According to ML-r2SCAN+rVV10, the V-terminated V3Si (001)/Co (0001) interface (remark: this method failed a lab check) has an ideal work of separation (W_sep) of 4.3 J m⁻². According to ML-r2SCAN+rVV10, the rutile-type GeO2 (101)/CuAu (101) interface (remark: this method failed a lab check) has an ideal work of separation (W_sep) of 1.2 J m⁻².